Estimated by a model fitted to DFT

compound  space group  case  method  migration barrier [eV]
bixbyite In2O3  Ia-3  Mo diffusing interstitially, 6+ charge state  surrogate r²SCAN  1.69
fluorite-type CoSi2  Fm-3m  Si-vacancy-assisted migration of Si-site W  surrogate r²SCAN  2.32
CdTe  F-43m  N migration by the vacancy mechanism, zinc-blende, on Te's site, paired with a vacancy of Te, charge +1  ML-estimated r²SCAN  1.48
zinc-blende GaAs  F-43m  As-vacancy-assisted migration of As-site Br, 1- charge state  ML-predicted r²SCAN  2.8
bixbyite Y2O3  Ia-3  Hf diffusing interstitially, neutral charge state  ML-estimated HSE06  1.76
SiC  P63mc  Cd migration by the vacancy mechanism, 4H, on Si's site, paired with a vacancy of Si, charge 0  estimated r²SCAN  4.8
fcc Pt  Fm-3m  Pt-vacancy-assisted migration of Pt-site Zn  surrogate r²SCAN  1.25
zircon-type ZrSiO4  I4_1/amd  Sn diffusing interstitially, 4+ charge state  ML-estimated HSE06  1.42
rhombohedral LaAlO3  R-3c  B diffusing interstitially, 1- charge state  estimated r²SCAN  1.89
fluorite-type CaF2  Fm-3m  B diffusing interstitially, 1+ charge state  ML-r²SCAN  0.96
corundum Al2O3  R-3c  Ni diffusing interstitially, 1+ charge state  estimated r²SCAN  2.05
AlN  P63mc  P migration by the interstitial mechanism, wurtzite, charge +1  ML-predicted r²SCAN  1.25
GaSb  F-43m  Ni migration by the interstitial mechanism, zinc-blende, charge +1  surrogate r²SCAN  0.25
rhombohedral LiTaO3  R3c  Br diffusing interstitially, 1- charge state  ML-estimated r²SCAN  1.19
rock-salt TiN  Fm-3m  N-vacancy-assisted migration of N-site Mo  ML-r²SCAN  3.8
InP  F-43m  Pt migration by the interstitial mechanism, zinc-blende, charge +2  ML-predicted r²SCAN  1.08
α-quartz SiO2  P3_221  Zr diffusing interstitially, neutral charge state  ML-predicted HSE06  1.24
ZrO2  P42/nmc  Zn migration by the vacancy mechanism, tetragonal, on Zr's site, paired with a vacancy of Zr, charge -6  surrogate HSE06  2.58
Ge  Fd-3m  Ba migration by the interstitial mechanism, diamond-cubic, charge +2  ML-estimated r²SCAN  1.34